crystal  symmetry  functional  remark  result
β-Al₁.₂₅In₀.₂₅Ga₀.₅O₃/β-Al₁.₂₅In₀.₅Ga₀.₂₅O₃ heterojunction grown on β-Al₁.₂₅In₀.₂₅Ga₀.₅O₃(001)  -  an ML model of a dielectric-dependent hybrid + SOC  this method failed a lab check  electron barrier from β-Al₁.₂₅In₀.₂₅Ga₀.₅O₃ into β-Al₁.₂₅In₀.₅Ga₀.₂₅O₃ -0.25 eV
ScNi on Ge (110)  -  ML-r2SCAN meta-GGA  -  specific interfacial energy -0.66 J m-2
NbIr₃ on diamond (111)  -  ML-r2SCAN meta-GGA  -  specific interfacial energy 4.06 J m-2
Tl₂AgEuF₆  P-1, no. 2  ML-r2SCAN meta-GGA  -  valence-band hole effective mass 4.0 m_e